Task: estimate the ML-r2SCAN shifted to the HSE06 gap + SOC result for cubic SnAl2Te4 (space group No. 227).
Answer: refractive index n (λ = 589 nm) 3.39

Q: What does ML-r2SCAN meta-GGA give for tetragonal CaScRh2 (space group No. 123)?
A: The interband ε_2 at 3 eV is 7.47.

Q: What does ML-r2SCAN+rVV10 shifted to the HSE06 gap give for triclinic C23H16S (space group No. 2)?
A: The optical birefringence at 589 nm is 0.74.

Q: What does ML-r2SCAN shifted to the HSE06 gap give for Sb2P3C3F13 (space group C2/m)?
A: The Abbe's number is 37.8.

Task: estimate the ML-r2SCAN meta-GGA result for Ca3Ni8In (space group R3m).
Answer: speed of sound (longitudinal) 5.20 km/s

Task: estimate the ML-r2SCAN meta-GGA result for tetragonal Mg26Mn2Ni2O33 (space group No. 109).
Answer: estimated band gap with SOC 0.52 eV

Q: What does ML-r2SCAN meta-GGA give for orthorhombic LaRuC2 (space group No. 38)?
A: The magnetization is 0.023 T.

Q: What does ML-r2SCAN meta-GGA give for triclinic Ca3SnNb8O24 (space group No. 1)?
A: The volume per atom is 12.8 Å^3/atom.